Estimates from a network trained on simulations for known or invented materials (not calculations).

ML-r2SCAN gives rhombohedral Li5TcO6 (space group R-3m) an electron density-of-states effective mass of 3.7 m_e.
ML-r2SCAN+rVV10 predicts that MgGa2S4 (space group P-42m) has an electron density-of-states effective mass of 0.265 m_e.
ML-r2SCAN+rVV10 predicts that triclinic SrLaAsO (space group P-1) has an electron density-of-states effective mass of 0.84 m_e.
ML-r2SCAN+rVV10 gives InCdAuS2 (space group Cmme) an electron density-of-states effective mass of 0.48 m_e.
ML-r2SCAN+rVV10 gives tetragonal RaSnCl4 (space group P4/nmm) an electron density-of-states effective mass of 1.53 m_e.
ML-r2SCAN predicts that monoclinic Cs3ThF7 (space group Cm) has an electron density-of-states effective mass of 0.53 m_e.
ML-r2SCAN+U gives tetragonal FeTiNbO6 (space group P4_2nm) an electron density-of-states effective mass of 7.9 m_e.
ML-r2SCAN+rVV10 gives monoclinic NaAuO2 (space group C2/m) an electron density-of-states effective mass of 1.85 m_e.
ML-r2SCAN gives M-fergusonite SmNbO4 an electron density-of-states effective mass of 2.50 m_e.
ML-r2SCAN+rVV10 gives monoclinic C12Ca8O2N4 (space group C2/m) an electron density-of-states effective mass of 1.71 m_e.
ML-r2SCAN+U predicts that triclinic Cs2KCeBr6 (space group P-1) has an electron density-of-states effective mass of 19.8 m_e.
ML-r2SCAN predicts that tetragonal Tb2MgS4 (space group I-42d) has an electron density-of-states effective mass of 0.91 m_e.
ML-r2SCAN predicts that tetragonal CsYW2O8 (space group I-4) has an electron density-of-states effective mass of 4.4 m_e.
ML-r2SCAN+rVV10 predicts that LiRb2SrBr5 (space group Immm) has an electron density-of-states effective mass of 0.40 m_e.
ML-r2SCAN+U predicts that trigonal InSiSbO6 (space group P-31c) has an electron density-of-states effective mass of 0.30 m_e.
ML-r2SCAN+rVV10 gives monoclinic Bi(NO3)(SeO3) (space group C2/c) an electron density-of-states effective mass of 5.6 m_e.
ML-r2SCAN predicts that KRb3SnRh4Pb3I24 (space group Imma) has an electron density-of-states effective mass of 1.65 m_e.
ML-r2SCAN+rVV10 predicts that monoclinic SnCl2 (space group C2/c) has an electron density-of-states effective mass of 1.03 m_e.
ML-r2SCAN predicts that monoclinic CdSi2Ag4HgS8 (space group Cm) has an electron density-of-states effective mass of 0.219 m_e.
ML-r2SCAN+U gives trigonal AgLa3Mn2O9 (space group P321) an electron density-of-states effective mass of 2.7 m_e.
ML-r2SCAN+rVV10 gives trigonal TiN2O2F6 (space group P-3m1) an electron density-of-states effective mass of 13.9 m_e.
ML-r2SCAN gives rhombohedral Sb3Nb2F9 (space group R-3c) an electron density-of-states effective mass of 6.6 m_e.
ML-r2SCAN+rVV10 predicts that rhombohedral CuAsP2Se6 (space group R-3) has an electron density-of-states effective mass of 1.39 m_e.
ML-r2SCAN+rVV10 gives monoclinic K2Ba2O3 (space group C2/m) an electron density-of-states effective mass of 0.49 m_e.